Approximate values: calculated results with some random noise added.

Entry for the O$_{N}$–C$_{B}$ pair in h-BN: approximate HSE06 binding energy (positive if they attract) (C_B(-1) + O_N(-1) → C_B–O_N(-2)) = about 1.7 eV.
For the valence band offset (Al0.5Ga0.5As less GaAs) for the Al$_{0.5}$Ga$_{0.5}$As-on-GaAs(001) heterointerface, the approximate HSE06 value is about -0.3 eV.
Checked the approximate r2SCAN+rVV10 unrelaxed work of separation for the IrO$_2$(110)/h-BN monolayer contact and got about 1.70 J/m².
For the W$_{Hf}$–F$_{O}$ pair in monoclinic ordered Hf$_{0.5}$Zr$_{0.5}$O$_2$ (No. 7, alloy in an ordered configuration), the binding energy (positive if they attract) (F_O(+1) + W_Hf(-2) → F_O–W_Hf(-1)) at the approximate r2SCAN level of theory is 0.38 eV.
Approximate HSE06 | P on Ge's site next to P on Ge's site in zinc-blende SiGe (F-43m, an ordered alloy) (remark: P_Ge–P_Ge(0) can rearrange into a lower defect; P_Ge–P_Ge can rearrange into a lower defect) | binding energy (positive if they attract) (between neutral defects) | about -0.02 eV
In approximate HSE06, the migration barrier (within the (0 0 1) plane) associated with diffusion of nitrogen-site arsenic via nitrogen vacancies in wurtzite AlN (q = +1) is 5.73 eV.
Note on the Si$_{0.75}$Ge$_{0.25}$/Si(001) interface containing Li interstitials (1.69×10¹⁴ atoms/cm²) (remark: the alloy is an ordered stand-in): segregation energy (from the interior of Si) with approximate HSE06 is -0.06 eV.
For N on O's site next to a vacancy of O in alpha-quartz GeO2 (P3121) (remark: N_O–v_O(-1) has rearranged away from the named sites), we find the approximate HSE06 binding energy (positive if they attract) (Fermi level at the conduction band's bottom) to be 0.90 eV.
Applied to the Si$_{0.75}$Ge$_{0.25}$/Si(110) interface (remark: the alloy is an ordered stand-in), approximate HSE06 gives the conduction band offset (Si0.75Ge0.25 less Si) as -0.1 eV.
Approximate HSE06 predicts the binding energy (positive if they attract) (between neutral defects) for the Te$_{Sb}$–Te$_{Sb}$ pair in cubic GaSb to be -0.09 eV.
For Ga in Pt at 800 K, we find the approximate r2SCAN segregation energy at the deepest site to be -0.25 eV.
In the approximate r2SCAN description of diffusion of tungsten-site gallium via tungsten vacancies in bcc W, the activation energy of diffusion is about 5.89 eV.
Going by approximate r2SCAN, the energy relative to the main interface site (in place of In, in the interior of In0.5Ga0.5As) for Zn in place of Al, Ga or In at the interface of In0.5Al0.5As on In0.5Ga0.5As(001) (1.44×10¹⁴ per cm²) should be 0.02 eV.
Checked the approximate r2SCAN+rVV10 work of separation for Co(0001) bonded to β-NaFeO2-structured MgSiN$_2$(100) (remark: this method failed its lab check) and got 2.04 J/m².
Modelling a vacancy of Mo next to a vacancy of S in 2H-MoS2 (P63/mmc) with approximate HSE06, one finds that the binding energy (positive if they attract) (between neutral defects) is 2.3 eV.
